# Surrogate-model predictions for materials that may not exist

[ML-r²SCAN] rhombohedral CuTiO2 (space group R-3m, No. 166), (01-12)-oriented surface: ionization energy = 3.95 eV
[ML-r²SCAN] rhombohedral MgBa2O3 (space group R3m, No. 160), (11-20)-oriented surface: ionization energy = 3.13 eV
[ML-r2SCAN+rVV10] tetragonal Ga5Ag4Hg6AsSe14 (space group I-4m2, No. 119), (001)-oriented surface: ionization energy = 5.33 eV
[ML-r2SCAN+U+rVV10] NaNpO3 (space group Cc), (001) surface: ionization energy = 4.61 eV
[ML-r2SCAN+rVV10] monoclinic C16H18N2O3 (space group P21, No. 4), (201)-oriented surface: ionization energy = 5.37 eV
[ML-PBEsol] monoclinic Hf4O5P2 (space group C2/m, No. 12), (001)-oriented surface: ionization energy = 5.38 eV
[ML-r²SCAN] triclinic ZrIn2Ga2Hg4O10 (space group P1, No. 1), (011)-oriented surface: ionization energy = 6.40 eV
[ML-r2SCAN+rVV10] triclinic Ge8Se7O (space group P-1, No. 2), (001)-oriented surface: ionization energy = 5.05 eV
[ML-r2SCAN+U+rVV10] hexagonal Cu3Ta7O19 (space group P63, No. 173), (13-40)-oriented surface: ionization energy = 6.29 eV
[ML-r2SCAN+rVV10] triclinic TiTl15Zn7Sn7S32 (space group P1, No. 1), (10-2)-oriented surface: ionization energy = 4.53 eV
[ML-r2SCAN+rVV10] hexagonal LiSr2AsTe (space group P63/mmc, No. 194), (10-10)-oriented surface: ionization energy = 3.88 eV
[ML-r2SCAN+rVV10] monoclinic CsKSiTeS2 (space group C2/m, No. 12), (010)-oriented surface: ionization energy = 4.17 eV